These calculated values have been blurred a little, so none is exact

HfZrO4 (Pc), carbon substituting for oxygen paired with substitutional yttrium on the hafnium sublattice, an ordered alloy by approximate HSE06 → pair binding energy for a Fermi level at the conduction band's bottom -0.52 eV
β-Ga2O3 (C2/m), Mg_Ga-Ga_i complex by approximate HSE06 → binding energy (Fermi level at the host's own trapped hole's level) 1.22 eV
HfO2 (Pca21), La_Hf substitution next to the oxygen vacancy by approximate HSE06 → fixed-charge binding energy for La_Hf(-1) + v_O(+2) → La_Hf–v_O(+1) 1.33 eV
zinc-blende SiGe (F-43m), missing silicon atom paired with a V_Si vacancy, an ordered alloy by approximate HSE06 (remark: v_Si–v_Si(+1) can rearrange into a lower defect; v_Si–v_Si can rearrange into a lower defect) → energy lowering upon pairing, v_Si(0) + v_Si(+1) → v_Si–v_Si(+1) 0.99 eV
4H-silicon carbide, scandium dopant on a silicon site neighboring a vanadium dopant on a silicon site by approximate HSE06 → association energy ((Sc_{Si}-vanadium_{Si})^+ from Sc_{Si}^0 + vanadium_{Si}^+, positive means attraction) 0.36 eV
2H-AlN, first-neighbour pair formed by one Y atom in place of a host Al atom and an interstitial N atom by approximate HSE06 → binding energy (Fermi level at mid-gap) 0.76 eV
wurtzite GaN (P63mc), Be on Ga's site next to Sn on Ga's site by approximate HSE06 → neutral complex dissociation energy 3.42 eV
ZB GaAs, B_Ga substitution next to a Ga atom occupying an As site by approximate HSE06 (remark: B_Ga–Ga_As can rearrange into a lower defect) → complex binding energy for total charge -1 0.46 eV
ZrSiO4 (I41/amd), F_O substitutional defect in the first coordination shell of N substituting for O by approximate HSE06 → charge-conserving binding energy for F_O(+1) + N_O(0) → F_O–N_O(+1) 0.07 eV
β-Si3N4, Hf on Si's site next to a vacancy of N by approximate HSE06 → binding energy, neutral complex from neutral partners 2.01 eV
zinc-blende GaSb, single H interstitial with the Sb vacancy as its nearest neighbour by approximate HSE06 (remark: v_Sb–H_i(-1) can rearrange into a lower defect; v_Sb–H_i can rearrange into a lower defect; v_Sb can rearrange into a lower defect; the host may rearrange around H_i(-1)) → binding energy (positive if they attract) (v_Sb(0) + H_i(-1) → v_Sb–H_i(-1)) 2.17 eV
h-BN, N on the B sublattice immediately neighbouring Be on the B sublattice by approximate HSE06 → energy gain upon Be_B(0) + N_B(+1) → Be_B–N_B(+1) 2.23 eV
silicon, S_Si-Te_Si pair by approximate HSE06 → complex binding energy with E_F at the valence band's top 1.04 eV
In0.5Ga0.5As, with In and Ga in alternate (001) planes (the real alloy is mostly random), As vacancy beside Si in place of one In atom by approximate HSE06 (remark: the host may rearrange around Si_In–v_As(0)) → energy lowering upon pairing, Si_In(+1) + v_As(+1) + 2 e⁻ → Si_In–v_As(0) -0.27 eV
bixbyite In2O3 (Ia-3), nearest-neighbor pair of a Ti atom occupying an In site and C at an O site by approximate HSE06 (remark: the host may rearrange around C_O–Ti_In(+5); C_O–Ti_In(+5) may not be converged; C_O(+6) may not be converged) → binding energy evaluated at mid-gap -0.66 eV
diamond, nearest-neighbour pair of Si occupying one C site and one H atom in an interstitial position by approximate HSE06 (remark: Si_C–H_i(0) is lower with its parts further apart) → E_B (neutral) -0.73 eV
α-Al2O3 (R-3c), La occupying one Al site in the first coordination shell of a single O vacancy by approximate HSE06 (remark: a lower state of La_Al–v_O(+3) may be missing) → energy gain upon La_Al(+1) + v_O(+2) → La_Al–v_O(+3) 2.35 eV
Cu2O (Pn-3m), nearest-neighbor pair of a Cu vacancy and N substituting for O by approximate HSE06 (remark: the host may rearrange around v_Cu(0)) → binding energy (positive if they attract) (N_O(0) + v_Cu(0) → N_O–v_Cu(0)) -0.02 eV
2H-MoS2 (P63/mmc), nearest-neighbor pair of a H interstitial and Nb replacing a Mo atom by approximate HSE06 → binding energy with the Fermi level at the conduction band's bottom -0.68 eV
cubic Sc2O3, N at an O site beside N at an O site by approximate HSE06 → binding energy for E_F pinned at mid-gap 0.57 eV
rock-salt MgO, substitutional N on the O site immediately neighbouring Ga on the Mg sublattice by approximate HSE06 → binding energy (positive if they attract) (Ga_Mg(+1) + N_O(-1) → Ga_Mg–N_O(0)) 1.42 eV
low quartz (SiO2), K interstitial beside Zr at a Si site by approximate HSE06 → binding energy (positive if they attract) (between neutral defects) 1.31 eV
anatase (TiO2), first-neighbour pair formed by the Y-on-Ti substitution and an empty O lattice site by approximate HSE06 (remark: Y_Ti–v_O(+1) is lower with its parts further apart) → binding energy (positive if they attract) (between neutral defects) 2.83 eV
rhombohedral LaAlO3, Hf_Al-N_O complex by approximate HSE06 → neutral binding energy 3.67 eV